* amorphous (Ta₂O₅)₀.₅₇₅(MgO)₀.₃₃₃(B₂O₃)₀.₀₉₂: ML-r²SCAN+rVV10 (remark: a learned potential made the glass) mass density 6.7 g/cm^3
* Pnma Sr₃GeO(010)/Fm3̄m BaS(100): ML-r²SCAN+rVV10 with HSE06 band edges band offset VBM(Sr₃GeO) − VBM(BaS) 3.1 eV
* R-3c TeO3(01-12) on P-3m1 HfS2(0001): ML-r²SCAN+rVV10 with HSE06 band edges band offset VBM(TeO₃) − VBM(HfS₂) -2.8 eV
* Mg0.0625Cd0.125Zn0.8125O/AlN on Al0.4375Ga0.5625N(0001): ML-HSE06+SOC (remark: this method failed a lab check) band offset VBM(Mg₀.₀₆₂₅Cd₀.₁₂₅Zn₀.₈₁₂₅O) − VBM(AlN) 0.8 eV